Output of a DFT surrogate for possibly hypothetical materials (not simulated directly)

According to ML-r2SCAN meta-GGA, TaAl₁₂ (I4/mmm, no. 139) has a color coordinate L* of 89.5.

According to ML-r2SCAN meta-GGA, NbScB₄ (P6/mmm, no. 191) has a color coordinate L* of 78.2.

According to ML-r2SCAN meta-GGA, Ti₂YIrAu₂Ga₃ (Amm2, no. 38) has a color coordinate L* of 77.1.

At the ML-r2SCAN meta-GGA level, Ta₃Fe₂In₃ (P-62m, no. 189) shows a color coordinate L* of 78.5.

At the ML-r2SCAN meta-GGA level, ZrMn₃Al₉ZnGe₂ (P1, no. 1) shows a color coordinate L* of 79.5.

At the ML-r2SCAN meta-GGA level, Y₂Ta₃Ru (C2/m, no. 12) shows a color coordinate L* of 79.0.

According to ML-r2SCAN meta-GGA, BaPdSb₂ (Cmcm, no. 63) has a color coordinate L* of 72.5.

At the ML-r2SCAN meta-GGA level, Hf2TaGe (Cmcm) shows a color coordinate L* of 76.8.

At the ML-r2SCAN meta-GGA level, Ca₃ZrAs₄ (Cmmm, no. 65) shows a color coordinate L* of 66.1.

At the ML-r2SCAN meta-GGA level, Au₃BaBi (Pmn2₁, no. 31) shows a color coordinate L* of 76.6.

According to ML-r2SCAN meta-GGA, NbSm₆Zn₅ (Cmmm, no. 65) has a color coordinate L* of 78.4.

According to ML-r2SCAN meta-GGA, Be₃Pd₂Zn₂P₄ (P-3m1, no. 164) has a color coordinate L* of 64.6.

According to ML-r2SCAN meta-GGA, RbTb₆S₇ (R-3, no. 148) has a color coordinate L* of 70.9.

At the ML-r2SCAN meta-GGA level, BaAlZn₉Pd₂Au₂ (Cmcm, no. 63) shows a color coordinate L* of 86.0.

At the ML-r2SCAN meta-GGA level, CaIr₂ (Fd-3m, no. 227) shows a color coordinate L* of 87.8.

According to ML-r2SCAN meta-GGA, RhNi9Sb2 (P4/mmm) has a color coordinate L* of 83.8.

At the ML-r2SCAN meta-GGA level, YCoRuB₂ (I-4m2, no. 119) shows a color coordinate L* of 71.0.

At the ML-r2SCAN meta-GGA level, NbVGaC (P-3m1, no. 164) shows a color coordinate L* of 75.3.

At the ML-r2SCAN meta-GGA level, CoPd₂Te₄ (C2/m, no. 12) shows a color coordinate L* of 82.4.

According to ML-r2SCAN meta-GGA, Hf₃Ru₂Cu (P4/mmm, no. 123) has a color coordinate L* of 76.6.

According to ML-r2SCAN meta-GGA, Ca₁₂InZn₆ (Im-3, no. 204) has a color coordinate L* of 85.1.

At the ML-r2SCAN meta-GGA level, Ba3Pd4Ni2In2 (Pmn21) shows a color coordinate L* of 76.4.

At the ML-r2SCAN+rVV10 level, Ti₂PSe₂ (R-3m, no. 166) shows a color coordinate L* of 69.8.

According to ML-r2SCAN meta-GGA, Pt₆AlTa (Fm-3m, no. 225) has a color coordinate L* of 80.6.

According to ML-r2SCAN meta-GGA, NbIr₄Zn₃ (P4/mmm, no. 123) has a color coordinate L* of 77.6.

According to ML-r2SCAN meta-GGA, Ti₆CoSe₂ (P-62m, no. 189) has a color coordinate L* of 79.2.

At the ML-r2SCAN meta-GGA level, Pd₆N (R-3m, no. 166) shows a color coordinate L* of 79.7.

According to ML-r2SCAN meta-GGA, Mg2Pt2Y (P4/mbm) has a color coordinate L* of 81.1.

According to ML-r2SCAN meta-GGA, Hf2Ni2Fe (I4/mmm) has a color coordinate L* of 77.0.

At the ML-r2SCAN meta-GGA level, MoNi₆Zn (P4/mmm, no. 123) shows a color coordinate L* of 86.1.

According to ML-r2SCAN meta-GGA, La₂Ni₄AgSb₃ (R-3m, no. 166) has a color coordinate L* of 72.0.

At the ML-r2SCAN meta-GGA level, Pd₄Pt₃Ag (R-3m, no. 166) shows a color coordinate L* of 87.3.